Output of a DFT surrogate for known or invented materials.

Within ML-r2SCAN+rVV10, the Ge2Sb2Te5(0001)/BP(111)A interface, lattice match 2 is found to have a minimum distance across the interface d_min of 2.5 Å.
the LiF(100)/LaTaO4(100) interface was studied in ML-r2SCAN+rVV10, where its minimum distance across the interface d_min equals 2.0 Å.
Within ML-r2SCAN+rVV10, the HoTe(100)/NaHoS2(10-11) interface is found to have a minimum distance across the interface d_min of 2.7 Å.
the Sr3SiO5(110)/rhombohedral LaAlO3(0001) interface was studied in ML-r2SCAN+rVV10, where its minimum distance across the interface d_min equals 2.0 Å.
Within ML-r2SCAN+rVV10, the Sb(0001)/orthorhombic CaSnO3(001) interface, lattice match 2 is found to have a minimum distance across the interface d_min of 2.2 Å.
Within ML-r2SCAN+rVV10, the VIr3(110)/Fe2O3(01-12) interface, lattice match 2 is found to have a minimum distance across the interface d_min of 1.8 Å.
Within ML-r2SCAN+rVV10, the NdSe(100)/BaSrTi2O6(100) [perovskite (110)] interface is found to have a minimum distance across the interface d_min of 2.3 Å.
Within ML-r2SCAN+rVV10, the MoB2(10-14)/As2Se3(010) interface is found to have a minimum distance across the interface d_min of 2.1 Å.